Learned estimates of DFT results for real and hypothetical materials (not simulated directly)

ML-DFT (r2SCAN) run on Ir5Sn5Ni6Cu9 (P-4m2) finished: bare plasma frequency ωpl = 3.65 eV
ML-r²SCAN+U run on CrLiGeO4 (P4322) finished: rigidity modulus = 91 GPa
ML-r²SCAN+rVV10 with HSE06 band edges run on InSiSe3 (C2/m), F on Se's site (remark: further charges may be stable) finished: ε(0/+) − Ev = 1.28 eV
ML-r²SCAN+rVV10 run on (001) GaSrBa2O surface (P4/mmm) finished: E_vac − EF = 2.28 eV
ML-r²SCAN+rVV10 run on (110) PbZr3O8 surface (Fmm2) finished: surface energy σ = 1.46 J m-2
ML-r²SCAN and r²SCAN+rVV10 run on ZnB3N3Te (R3) finished: electronic part of the relative permittivity (εel) = 5.50
ML-DFT (r2SCAN) run on BaCu2TlTe4 (I-42m) finished: estimated bandgap = 0.00 eV
ML-r²SCAN+rVV10 run on non-crystalline As17S83 (remark: a learned potential made the glass) finished: volumetric mass density = 2.42 g/cc
ML-r²SCAN+rVV10 with HSE06 band edges run on GeSe (Pnma), selenium-site fluorine (FSe), at the allowed chemical potentials that minimize its formation energy (remark: further charges may be stable) finished: formation energy ΔEf with the Fermi level at the center of the bandgap = 1.30 eV
ML-r²SCAN+rVV10 run on (100) InBiBaS4 surface (C2/m) finished: E_vac − E_VBM = 5.66 eV
ML-DFT (r2SCAN) run on PaPd5Ge (P4/mmm) finished: estimated bandgap = 0.00 eV
ML-r²SCAN+rVV10 with HSE06 band edges run on WSi2N4 monolayer in contact with Zr(0001) (remark: this method failed a lab check) finished: Schottky barrier to the conduction band = 0.41 eV
ML-r²SCAN with HSE06 band edges run on ScF3 (Pnma), fluorine-site sulfur (SF) (remark: further charges may be stable) finished: ε(-/0) − Ev = 5.47 eV
ML-r²SCAN with HSE06 band edges run on FeAs on 3C-SiC(110) (remark: this method failed a lab check) finished: Schottky barrier to the conduction band = 0.46 eV
ML-r²SCAN+rVV10 run on In2BiTe4 (P4/nnc) finished: enthalpy of formation = -0.35 eV atom⁻¹
ML-DFT (r2SCAN) run on In6Ag3Te4P3Se2 (P-1) finished: estimated bandgap = 0.44 eV
ML-r²SCAN+rVV10 run on (110) BeMg2Sr2BaS6 surface (Ibam) finished: E_vac − E_VBM = 4.95 eV
ML-r²SCAN+rVV10 with HSE06 band edges run on Cu(111)/BaF2(110) finished: Schottky barrier to the conduction band = 4.08 eV
ML-HSE06 with spin–orbit coupling run on CdMgS (93.75% Cd)/MgSe, coherently strained to (110)-oriented ZnSe0.1875Te0.8125 (remark: this method failed a lab check) finished: conduction-band offset (MgSe minus Cd0.9375Mg0.0625S) = 1.12 eV
ML-r²SCAN+rVV10 run on Cd(0001)/BeO(11−20) (remark: this method failed a lab check) finished: W_sep = 0.39 J m-2
ML-r²SCAN with HSE06's shift run on non-crystalline Sb29Se63Te8 (remark: a learned potential made the glass; this method failed a lab check) finished: estimated Tauc optical gap = 1.08 eV
an ML model of a dielectric-dependent hybrid with spin–orbit coupling run on β-(In0.125Ga0.875)2O3/β-(Al0.625Ga0.375)2O3, coherently strained to (001)-oriented β-Al0.25Ga1.75O3 (remark: this method failed a lab check) finished: valence-band offset (β-In0.25Ga1.75O3 minus β-Al1.25Ga0.75O3) = 0.22 eV
ML-DFT (r2SCAN) run on Ba2GeO4 (Pnma) finished: electronic dielectric permittivity εel (r2SCAN meta-GGA) = 3.45
ML-r²SCAN with HSE06's shift run on amorphous Ta7W10Se83 (remark: a learned potential made the glass; this method failed a lab check) finished: estimated Tauc optical gap = 1.49 eV